According to ML-revTPSS, Co12Ir3Pt in Imm2 has a DOS at the Fermi level of 1.17 per eV per atom.

At the ML-DFT-r2SCAN level, V3N4 in Pnnm shows a DOS at the Fermi level of 0.245 per eV per atom.

According to ML-r2SCAN+rVV10, ZnVTe3 in P21/m has a DOS at the Fermi level of 0.305 per eV per atom.

According to ML-r2SCAN+rVV10, SrYTaFe4C3 in R3m has a DOS at the Fermi level of 0.335 per eV per atom.